Machine-learning estimates for known or invented materials (not calculations).

crystalline chromium gate on a-HfSiO4 | ML-r2SCAN meta-GGA (remark: a learned potential made the glass) | unrelaxed work of adhesion 2.23 J m-2